Surrogate-model predictions

## NbP(001) on top of BaS3(100)
ML-predicted r2SCAN+rVV10 results
remark: this method failed a lab check: work of separation
work of separation (WoS): 3.14 J/m2